These calculated values have been blurred a little, so none is exact

Crystal & Symmetry & System & Theory & Remark & Result \\
\hline
α-quartz SiO2 & - & N on O's site next to Sn on Si's site & approximate HSE06 & - & fixed-charge binding energy for N_O(0) + Sn_Si(0) → N_O–Sn_Si(0) 0.5 eV \\
ferroelectric orthorhombic HfO2 & - & N on O's site next to Ti on Hf's site & approximate HSE06 & - & binding energy (positive if they attract) (N_O(-1) + Ti_Hf(0) → N_O–Ti_Hf(-1)) 0.2 eV \\
silicon & - & Ge on Si's site next to interstitial Ni & approximate HSE06 & Ge_Si–Ni_i(+1) is lower with its parts further apart & binding energy (positive if they attract) (Ge_Si(0) + Ni_i(0) + h⁺ → Ge_Si–Ni_i(+1)) 0.28 eV \\
4H-SiC & P63mc & Si at a C site beside Ga on the Si site & approximate HSE06 & Ga_Si–Si_C can rearrange into a lower defect & complex binding energy with E_F at mid-gap -0.18 eV \\